Estimates, from a fitted model

# ML-estimated volume per atom [Å³ per atom]; ML-estimated tensile modulus [gigapascals]; ML-estimated thermal conductivity k [W/(m K)]; ML-estimated melting point [kelvin]
P3 Hg₁₂SbNCl₂O₆ = 21, 34.8, 0.63, 779
Ca₇LaZrClO₁₀ = 15.3, 135, 1.88, 2228
Pd₀.₉₇Pt₀.₀₃ = 14.9, 134, 66, 1786
Cu0.75Co0.25DyO2.012 = 14.5, 119, 2.90, 1864
V₆Ge₃₁ = 17.0, 175, 13.1, 981
P4/nmm NdSi₂B₁₀ = 10.1, 287, 27.0, 2147
GaNi₅B₃O₁₀F₂ = 9.6, 173, 4.19, 1647
H₆CoC₆Br₂Cl₂O = 14.9, 14.1, 2.02, 463
C₂₆H₂₃N₅O₂ = 9.7, 15.1, 4.05, 513
Pd₃Ag₃.₆C₀.₄ = 15.4, 114, 64, 1250
CoZr₅N₂H₅O₂ = 10.0, 214, 16.3, 1702
C₆H₁₁Br₃OP₂ = 13.4, 10.3, 1.75, 361
ScH₅C₇Cl₂O₂ = 13.5, 20.1, 2.73, 612
BaSi₃Al = 22, 98, 21.9, 1301
SmNi₄Sb₁₂ = 23, 117, 9.7, 1148
ReBr₄ = 29, 19.9, 1.33, 582